Estimated by a model fitted to DFT

ML-r2SCAN+rVV10 run on V5Si3(101)/VIr3(111) interface finished: work of interfacial separation = 5.1 J/m2
ML-r2SCAN+rVV10 run on Ni2Si(001)/MgH2(100) interface (remark: this method failed a lab check: work of separation) finished: work of interfacial separation = 2 J/m2
ML-r2SCAN+rVV10 run on Y2C3(100)/Hf(0001) interface finished: work of interfacial separation = 3.5 J/m2
ML-r2SCAN+rVV10 run on Re(0001)–HfSi(210) interface (remark: this method has passed no lab check, and failed one on pairs that react) finished: work of separation (WoS) = 4.3 J/m2
ML-r2SCAN+rVV10 run on ScNi2(111)/Dy(10-11) interface finished: work of interfacial separation = 3.2 J/m2
ML-r2SCAN+rVV10 run on Ca2Ge(100)/AlTaO4(010) interface finished: work of interfacial separation = 1.4 J/m2
ML-r2SCAN+rVV10 run on WSe2(0001)/SnWO4(010) interface finished: work of interfacial separation = 0.2 J/m2
ML-r2SCAN+rVV10 run on Mo(110)–CaF2(110) interface (remark: this method failed a lab check: a work of adhesion's change between two substrates) finished: work of separation (WoS) = 0.7 J/m2
ML-r2SCAN+rVV10 run on Pd2B(010)/YCu5(10-10) interface finished: work of interfacial separation = 3.1 J/m2
ML-r2SCAN+rVV10 run on Sc(0001) on C-ended Ti3AlC(001) (antiperovskite structure) (remark: this method has passed no lab check, and failed one on pairs that react) finished: work of separation (WoS) = 3.3 J/m2
ML-r2SCAN+rVV10 run on P63/mcm Sc5Ge3(10-10) on R-3m Ba2NF(10-14) (remark: this method failed a lab check: work of separation) finished: work of interfacial separation = 1.6 J/m2
ML-r2SCAN+rVV10 run on CuAu3(100)/InSb(100) interface (remark: this method failed a lab check: work of separation) finished: work of interfacial separation = 2 J/m2
ML-r2SCAN+rVV10 run on NbP(103)/MoP2(111) interface finished: work of interfacial separation = 2 J/m2
ML-r2SCAN+rVV10 run on SrHg(111)/In(101) interface finished: work of interfacial separation = 1.3 J/m2
ML-r2SCAN+rVV10 run on NdB6(111)/PrOI(001) interface (remark: this method failed a lab check: work of separation) finished: work of interfacial separation = 0.3 J/m2
ML-r2SCAN+rVV10 run on LaRh2(110)/Ca3SiO(001) interface (remark: this method failed a lab check: work of separation) finished: work of interfacial separation = 1.9 J/m2